crystal  space group  system  method  remark  result
FeF  P321  -  ML-r2SCAN  -  estimated band-gap energy 0.00 eV
La3Se4 on ZnTe(001)  -  -  ML-r2SCAN  -  interface energy 0.12 J/m^2
RbSbO3  R-3  (0001)-oriented surface  ML-r2SCAN+rVV10  -  E_vac − E_VBM 3.81 eV
ordered Mg0.125Zn0.875S  F-43m  Mg_Zn + Zn_Mg antisite pair, charge: 0  ML-r2SCAN  -  E_f (close antisite pair) -0.11 eV
LaRbTe3  R-3  Te-site I  ML-DD-RSH-CAM  further charges may be stable  E(+1/0) - E_VBM 1.28 eV
AlGaSb2(110) contacted by GdSi  -  -  ML-r2SCAN  -  interface energy 0.17 J/m^2
SiSe2(010) [Ibam]/SrBi2O4(100) [C2/m] heterostructure  -  -  ML-r2SCAN+rVV10 with HSE06 band edges  -  valence-band edge of SiSe2 above that of SrBi2O4 -0.73 eV
amorphous As19Ge6Se64S11  -  -  ML-r2SCAN+D3  a learned potential made the glass  formation energy per atom (ΔEf) -0.02 eV per atom
84GeO2·16TiO2 glass  -  -  ML-r2SCAN  a learned potential made the glass  static relative permittivity 6.65
CaLa2PtO6  P21/c  -  ML-r2SCAN  -  r2SCAN-BTE orientationally averaged lattice thermal conductivity at room temperature in the isotopically pure limit 3.4 W/m·K
CaMg2(PO4)2  P-1  -  ML-r2SCAN  -  total (electronic + ionic) dielectric constant 7.6
Ba3As2PdSe8  P21  -  ML-r2SCAN+rVV10  -  enthalpy of formation -1.16 eV per atom
AcRhO3  Pnma  (102) surface, from the bulk band edges  ML-r2SCAN  -  E_vac − E_VBM 4.10 eV
CuNbS3  Pnma  Cu-site Pm, under the most favorable growth conditions for the defect  ML-r2SCAN with HSE06 band edges  further charges may be stable  defect formation energy with EF halfway between the VBM and CBM 1.83 eV
InAl2N3  Cmc21  (100) surface  ML-r2SCAN  -  surface energy γ 2.04 J/m^2
LiTlTe  Pnma  -  ML-r2SCAN+rVV10  -  estimated band-gap energy 1.34 eV
Os(0001)/LaScO3(010) (orthorhombic perovskite type) interface  -  -  ML-r2SCAN+rVV10 with HSE06 band edges  -  n-type barrier height 3.13 eV
Cs8Fe2ReRuO12  C2  -  ML-r2SCAN+U, with HSE06's ε∞  -  total (electronic + ionic) dielectric constant 11.7
CaO(100) [Fm-3m]/BPO4(100) [I-4] heterostructure  -  -  ML-r2SCAN+rVV10 with HSE06 band edges  -  valence-band edge of CaO above that of BPO4 6.01 eV
SrSiS3  P-1  Cl on S's site  ML-r2SCAN with HSE06 band edges  further charges may be stable  E(0/−1) - E_VBM 2.69 eV
Nd3Ga4Pt14Au  Pmn21  -  ML-r2SCAN  4f levels left out  estimated band-gap energy 0.00 eV
MnAu3Pb2Sn2  P-3m1  (12-32)-oriented surface  an ML model of the study of adsorption in HSE06+D4 (starting from r2SCAN's structures)  -  ΔE_ads(OH) at the HSE06-D4 level -0.27 eV
CdOsF5  P21/c  -  ML-r2SCAN+U  -  bulk modulus B0 43.3 GPa
N-terminated diamond(001) contacted by LaIr5  -  -  ML-r2SCAN with HSE06 band edges  this method failed a lab check  n-type barrier height 3.37 eV
Cu2HgSiSeS3  Cm  -  ML-r2SCAN+rVV10  -  r2SCAN-BTE orientationally averaged lattice thermal conductivity at room temperature in the isotopically pure limit 1.30 W/m·K
amorphous Ge22Te74Se4  -  -  ML-r2SCAN with HSE06's shift  a learned potential made the glass; this method failed a lab check  estimated Tauc bandgap Eg 0.63 eV
Ac2Zn2SbAsO2  P-1  at 300 K  ML-r2SCAN  -  κ_lat without phonon-isotope scattering 3.22 W/m·K
BaCdAs  P63/mmc  (10-12) surface  ML-RPBE  -  E_ads(N) from RPBE 0.95 eV
LiFeInF6  P222  -  ML-r2SCAN+U  without LO-TO splitting  highest-frequency Γ mode without LO–TO splitting 544 cm-1
BeAl2SiO6  I41/amd  -  ML-r2SCAN  -  enthalpy of formation -3.14 eV per atom
germanium(II) fluoride (GeF2)  P212121  -  ML-r2SCAN and r2SCAN+rVV10  -  total (electronic + ionic) dielectric constant 14.6
Ga2Pt3Al  P4/mmm  -  ML-r2SCAN  -  rigidity modulus 50 GPa